Estimates, from a fitted model

# ML-estimated work function [eV]; ML-estimated modulus of rigidity [GPa]; ML-estimated volume per atom [Å^3]; ML-estimated Debye temperature θ_D [K]; ML-estimated enthalpy of formation [eV/atom]
La0.47Sr0.53B6: 2.6 150 10.07 849 -0.46
Zr4Au2ZnS4N4 (Cc): 5.0 48.8 16.32 303 -1.30
ZrSb2Ir2: 4.6 54 19.35 238 -0.58
Ca2O: 2.9 16.6 24.9 337 -2.14
Sm0.8Ce0.2Al1.05Ge0.96: 3.8 54 21.4 361 -0.71
Mo7S8 (P-1): 5.3 32.2 18.43 277 -0.72
Os2KP2: 1.2 37.8 19.63 248 -0.44
Ba2HVO4: 2.8 34.5 15.03 299 -2.65
Nd0.13Tb0.87O5.86 (Pm-3m): 5.6 15.4 15.22 258 -1.21
In0.85Al0.15 (I4/mmm): 4.0 7.3 24.9 129 -0.02
BaFe1.95Co0.05As2: 3.2 39.0 20.4 296 -0.62
Hf0.4Zr0.6: 3.8 41.9 22.9 245 -0.06
Ni0.69Sr0.31MnO3: 5.4 90 10.05 568 -1.95
BaNi: 2.3 11.7 28.6 152 -0.05
HTi2O4: 3.8 65 9.94 642 -2.80
La0.8Nd0.2B6.09: 2.7 123 10.27 724 -0.52
Ba0.7Sr0.3SnO3: 4.5 96 13.72 517 -2.58
Cu3Sb7SF37: 6.4 10.0 15.09 209 -2.16
OsBr3: 5.0 10.8 26.7 138 -0.36
Sc0.51Lu0.49AuSn: 4.0 47.6 22.8 276 -0.85
La2SrO4: 3.3 48.1 16.68 364 -3.52
Ti2TmP2 (I4/mmm): 3.5 81 16.88 410 -1.34
Zn0.16Sn1.84N2: 4.8 64 15.25 382 0.02
Pt0.9Cu0.1: 5.5 77 14.72 260 -0.03